Estimated by a model fitted to DFT

We ran ML-predicted r²SCAN+rVV10 on trinickel phosphide (110)/nickel disilicide (110) and found that its interface separation energy is 2.49 J/m2. When scandium tantalate (010)/Ba$_2$ZnSb$_2$(010) is calculated with ML-predicted r²SCAN+rVV10, the interface separation energy is 1.03 J/m2. We ran ML-predicted r²SCAN+rVV10 on platinum silicide (011)/PaIr$_3$(111) and found that its interface separation energy is 3.43 J/m2. We ran ML-predicted r²SCAN+rVV10 on Fm-3m NaF(100) on Pmc21 ScAlN2(010) [wurtzite (10-10)] and found that its interface separation energy is 1.09 J/m2. When TbZn(111)/titanium disilicide (010) (Cmcm) is calculated with ML-predicted r²SCAN+rVV10, the interface separation energy is 3.02 J/m2. We ran ML-predicted r²SCAN+rVV10 on Ti$_2$GaN(0001)/niobium arsenide (101) and found that its interface separation energy is 3.91 J/m2. We ran ML-predicted r²SCAN+rVV10 on MgAu(110)/Ru$_2$Si(010) and found that its interface separation energy is 2.77 J/m2. When titanium(10$\bar{1}$0)/FeNi(100) is calculated with ML-predicted r²SCAN+rVV10, the interface separation energy is 4.61 J/m2. When ErMg(110)/Ta$_2$GaC(0001) is calculated with ML-predicted r²SCAN+rVV10, the interface separation energy is 3.4 J/m2. When discandium carbide (01$\bar{1}$1)/Hf$_2$Ge(101) is calculated with ML-predicted r²SCAN+rVV10, the interface separation energy is 2.56 J/m2. We ran ML-predicted r²SCAN+rVV10 on P4/nmm Ta2Se(001) on C2/m Lu2Si2O7(010) (remark: this method failed a lab check: work of separation) and found that its interface separation energy is 0.44 J/m2. When niobium arsenide (001)/lanthanum dihydride (111) is calculated with ML-predicted r²SCAN+rVV10, the interface separation energy is 2.67 J/m2.